Properties predicted by machine learning for materials that may not exist (not first-principles results).

Cs2CoAlF7 (Imma, orthorhombic) / ML-r²SCAN+U shifted to the HSE06 gap / reciprocal dispersive power 95
LaYSnGeO7 (P-1) / ML-DFT (r2SCAN) / vibrational free energy F_vib at T = 200 K 54 meV atom⁻¹